About these data: all values are estimated by a machine-learned model of the named method and are neither calculated nor measured. Some random noise has been added.

The relaxed film-substrate work of separation that estimated r2SCAN assigns to Mo5Si3(101) (W5Si3 structure) covered first with 8.7e14 B atoms per square centimetre and then with Sn(100) (remark: not checked against measurements) is 1.1 J/m².
Property: film-substrate work of separation (including relaxation, with the impurity remaining on the surface where it is more stable); system: a film of Nb(110) on Ta-ended TaN(0001) (tungsten carbide structure) with 1.1e15 Cl atoms per square centimetre at the interface (remark: this method has passed no lab check, and failed one on pairs that react); estimated r2SCAN+rVV10 value: about 0.9 J/m2.
What does estimated r2SCAN+rVV10 give for the relaxed work of separation (cost per unit area of detaching the film, with the impurity on the more favourable face) of a layer of RuAl(110) on a substrate of polar orthorhombic hafnia-type HfO2(210) with 1/4 ML of N sandwiched between them (remark: this method failed a lab check: a work of adhesion's change between two substrates)? 1.6 J/m2.
For the relaxed film-substrate work of separation for a film of Co(0001) on molybdenum disilicide-type MoSi2(001) with Cl at 2/3 monolayer coverage at the interface (remark: this method has passed no lab check, and failed one on pairs that react), the estimated r2SCAN+rVV10 value is about 2.11 J/m².
The table lists the estimated r2SCAN+rVV10 interfacial work of separation (both surfaces relaxed, impurity retained by the one that binds it more strongly) for a layer of Sn(100) on a substrate of TaN(10-10) (tungsten carbide structure) with B at an areal density of 7.9 nm^-2 sandwiched between them (remark: this method has passed no lab check, and failed one on pairs that react) as 1.5 J/m2.
If you need the work of adhesion (energy per area to part the interface into relaxed surfaces, leaving the impurity where the energy is lower) for the Nb(110)/Ti-ended Ti5Si3(0001) (Mn5Si3 structure) stack with Ti at a dose of 4.9e14 cm^-2 between the layers (remark: not checked against measurements), estimated r2SCAN gives 3.5 J/m2.
Checked the estimated r2SCAN relaxed work of separation (impurity left on the energetically preferred surface) for TiAl(101)/HfO2(-111) (baddeleyite structure) with Cl at an areal density of 6.9 nm^-2 between film and substrate (remark: not checked against measurements) and got 0.0 J/m².
System: a film of Nb(110) on tetragonal zirconia-type ZrO2(101) with an amount of N equivalent to 0.44 ML at the interface (remark: this method failed a lab check: a work of adhesion's change between two substrates); functional: estimated r2SCAN+rVV10; relaxed separation work (lower of the values for leaving the impurity on the film or on the substrate): 1.9 J/m².
The estimated r2SCAN functional places the relaxed work of separation for an interface holding C at a coverage of 1.43 ML between Pb(111) and Hf-ended aluminium diboride-type HfB2(0001) (remark: not checked against measurements) at 0.90 J/m2.
For the relaxed work of separation (cost per unit area of detaching the film, with the impurity on the more favourable face) of V2C(110) (ζ-Fe2N structure) coated with TiN(001), with N at a dose of 9.2e14 cm^-2 at the boundary (remark: this method has passed no lab check, and failed one on pairs that react), estimated r2SCAN+rVV10 yields about 1.3 J/m².
Based on estimated r2SCAN+rVV10, the film-substrate work of separation (including relaxation, with the impurity remaining on the surface where it is more stable) for the NiAl(110)/WSi-ended W5Si3-type W5Si3(110) interface with Cr at a dose of 9.0e14 cm^-2 (remark: this method has passed no lab check, and failed one on pairs that react) is estimated at 3.4 J/m2.
